Estimated by a model fitted to DFT

We ran ML-predicted r2SCAN+rVV10 on a film of CuZn(110) on B-terminated ReB2(0001) (rhenium diboride structure) (remark: this method has passed no lab check, and failed one on pairs that react) and found that its interface separation energy is 2.2 J/m².
We ran ML-predicted r2SCAN+rVV10 on orthorhombic NaAlF4(010) grown on rhombohedral RbDyO2(10-14) and found that its work of separation per unit area is 0.7 J/m².
When cubic LiZn(100) grown on cubic Ge(100) is calculated with ML-predicted r2SCAN+rVV10 (remark: this method failed a lab check: work of separation), the work of separation per unit area is 1.8 J/m².
When orthorhombic ZrGeTe4(010) grown on tetragonal InGaP2(100) [zincblende (110)] is calculated with ML-predicted r2SCAN+rVV10, the work of separation per unit area is 0.4 J/m².
We ran ML-predicted r2SCAN+rVV10 on monoclinic InGa3N4(010) [wurtzite (11-20)] grown on orthorhombic CoAsS(100) and found that its work of separation per unit area is 1.6 J/m².
We ran ML-predicted r2SCAN+rVV10 on B2 TbZn(110) grown on MgCu2-type YNi2(111) and found that its work of separation per unit area is 2.6 J/m².
When P63/mmc La(0001) on I4/mcm Ta2Ni(110) is calculated with ML-predicted r2SCAN+rVV10, the work of separation per unit area is 3.3 J/m².
We ran ML-predicted r2SCAN+rVV10 on orthorhombic Y3Ge5(001) grown on face-centered cubic Au(100) and found that its work of separation per unit area is 2.6 J/m².
We ran ML-predicted r2SCAN+rVV10 on I4/mmm WSi2(110) on I4/mcm AgAuF4(112) (remark: this method failed a lab check: work of separation) and found that its work of separation per unit area is 2.7 J/m².
We ran ML-predicted r2SCAN+rVV10 on cubic Rb2TeCl6(111) grown on α-GaGeTe(0001) and found that its work of separation per unit area is 0.2 J/m².
When fcc Cu(110) grown on tetragonal Hf5Te4(100) is calculated with ML-predicted r2SCAN+rVV10, the work of separation per unit area is 1.3 J/m².
We ran ML-predicted r2SCAN+rVV10 on tetragonal Mo5Si3(101) grown on hexagonal Nb2GaC(0001) and found that its work of separation per unit area is 4.7 J/m².
We ran ML-predicted r2SCAN+rVV10 on tetragonal SrS2(112) grown on orthorhombic SrZrO3(010) and found that its work of separation per unit area is 1.2 J/m².
We ran ML-predicted r2SCAN+rVV10 on hexagonal MoP(10-10) grown on tetragonal Cu2ZnSnSe4(100) (remark: this method failed a lab check: work of separation) and found that its work of separation per unit area is 0.8 J/m².
We ran ML-predicted r2SCAN+rVV10 on Pm-3m MgPd(111) on F-43m GaAs(110) (remark: this method failed a lab check: work of separation) and found that its work of separation per unit area is 1.6 J/m².
We ran ML-predicted r2SCAN+rVV10 on trigonal Ti2O(01-11) grown on tetragonal TiAl(101) and found that its work of separation per unit area is 3.2 J/m².
We ran ML-predicted r2SCAN+rVV10 on rhombohedral Ti5Al2C3(0001) grown on face-centered cubic Th(111) and found that its work of separation per unit area is 2.9 J/m².
When body-centered cubic Ta(110) grown on wurtzite-stannite Cu2HgSiS4(010) is calculated with ML-predicted r2SCAN+rVV10 (remark: this method failed a lab check: work of separation), the work of separation per unit area is 2.7 J/m².
When P4/mbm Hf3Ge2(111) on P4/mmm CuAu(110) is calculated with ML-predicted r2SCAN+rVV10, the work of separation per unit area is 3.4 J/m².
We ran ML-predicted r2SCAN+rVV10 on cubic LaZn(110) grown on cubic Y2O3(110) (remark: this method failed a lab check: work of separation) and found that its work of separation per unit area is 2 J/m².
We ran ML-predicted r2SCAN+rVV10 on P-62m Pd2Si(10-10) on Fm-3m Ni(100) and found that its work of separation per unit area is 4 J/m².
When Mn5Si3-type Ti5Si3(0001) grown on cubic Li2Se(111) is calculated with ML-predicted r2SCAN+rVV10 (remark: this method failed a lab check: work of separation), the work of separation per unit area is 1.4 J/m².
When P-62m Pt2Ge(10-10) on C2/c Nb2O5(001) is calculated with ML-predicted r2SCAN+rVV10 (remark: this method failed a lab check: work of separation), the work of separation per unit area is 0.7 J/m².
When Ir(111) on PtSi(111) (MnP structure) is calculated with ML-predicted r2SCAN+rVV10 (remark: this method has passed no lab check, and failed one on pairs that react), the interface separation energy is 3.6 J/m².